All results below come from a machine-learned surrogate that estimates what the named method would give; none is a calculation or measurement. Some random noise has been added.

Checked the ML-DFT-r2SCAN dopant segregation energy for an interstitial cobalt atom at the interface between Sc₃Si₅ and SiGe(001) (remark: an idealized interface) and got -2.98 eV.
Question: For W(110)/NbN(110) (rock salt type) with an amount of sulfur equivalent to 2/3 ML between film and substrate (remark: this method has passed no lab check, and failed one on pairs that react), what is the work of separation after relaxation in ML-r²SCAN+rVV10? Answer: 1.6 J m⁻².
Next is a layer of TiN(001) on a substrate of La-terminated La₂SiO₅(010) (X1 oxyorthosilicate type) with 1.3e15 atoms/cm² of fluorine sandwiched between them (remark: not checked against measurements), where ML-DFT-r2SCAN puts the relaxed separation work (lower of the values for leaving the impurity on the film or on the substrate) at 1.9 J m⁻².
The ML-DFT-HSE06 data give the association energy (energy cost of separating the pair) for neutral pair from neutral constituents for Sb on Ga's site next to interstitial Cr in CuAu-I ordered InGaAs2 (P-4m2, an ordered alloy) as 0.96 eV.
Note on a single S4V defect in diamond cubic Si (Fd-3m): full dissociation energy (cost of separating the cluster into a vacancy and individual dopants, all neutral) with ML-DFT-HSE06 is about 10.92 eV.
Q: What is the ML-DFT-r2SCAN interfacial work of separation for a layer of Cd(0001) on a substrate of B-terminated ZrB₂(0001) (aluminium diboride type) with hydrogen at 0.85 monolayer coverage sandwiched between them (remark: not checked against measurements)? A: 0.28 J m⁻².
